Properties predicted by machine learning for possibly hypothetical materials.

Calculations on Cu(111) on Sr-ended SrZrO3(010) (orthorhombic perovskite structure) with ML-r²SCAN+rVV10 with HSE06 band edges yield an electron Schottky barrier of 2.11 eV.

With ML-r²SCAN+rVV10 with HSE06 band edges, we obtain for Pt (001) on top of rutile-type TiO2 (100) an electron Schottky barrier of 0.59 eV.